# Properties predicted by machine learning

We ran ML-r2SCAN meta-GGA on amorphous Hf57Ti43 oxynitride with 57% N (remark: a learned potential made the glass) and found that its total dielectric constant (electronic + ionic) is 29.5.
When amorphous Zr78B22 oxynitride with 44% N is calculated with ML-r2SCAN meta-GGA (remark: a learned potential made the glass), the total dielectric constant (electronic + ionic) is 24.6.
When amorphous TiO2-ZrO2 (31 mol% ZrO2, balance TiO2) is calculated with ML-r2SCAN meta-GGA (remark: a learned potential made the glass), the total dielectric constant (electronic + ionic) is 28.9.
We ran ML-r2SCAN meta-GGA on amorphous Si47Hf42B11 oxide (remark: a learned potential made the glass) and found that its total dielectric constant (electronic + ionic) is 8.1.
We ran ML-r2SCAN meta-GGA on amorphous Se45Te24Ge23Sn8 (remark: a learned potential made the glass) and found that its total dielectric constant (electronic + ionic) is 16.0.
We ran ML-r2SCAN meta-GGA on amorphous In55Zn20Sn14Ge11 oxide (remark: a learned potential made the glass) and found that its total dielectric constant (electronic + ionic) is 14.8.
We ran ML-r2SCAN meta-GGA on amorphous Hf0.9Si0.1O0.8N0.8 (remark: a learned potential made the glass) and found that its total dielectric constant (electronic + ionic) is 23.1.
We ran ML-r2SCAN meta-GGA on amorphous Se32Sb26Sn23S19 (remark: a learned potential made the glass) and found that its total dielectric constant (electronic + ionic) is 33.9.